Calculated results with some random noise added

1. monoclinic HfO2 (P21/c), vacancy of O next to a vacancy of O: approximate hybrid DFT (HSE06) (4+/3+) charge transition level above the VBM 3.28 eV
2. alpha-Al₂O₃, hafnium–magnesium complex (Hf_Al–Mg_Al): approximate hybrid DFT (HSE06) (+/0) charge transition level below the CBM 7.8 eV
3. wurtzite GaN (P63mc), Sn on Ga's site next to interstitial N: approximate hybrid DFT (HSE06) (+/0) charge transition level above the VBM 1.86 eV